Estimated by a model fitted to DFT

crystal, functional, remark, work of separation [J/m²]
F-43m SiC(111)B on Fm-3m CaF2(111), estimated r2SCAN+rVV10, -, 0.6
monoclinic Cu₂SiS₃(010) covered by δ-Ni₂Si(001), estimated r2SCAN+rVV10, this method failed a lab check: work of separation, 2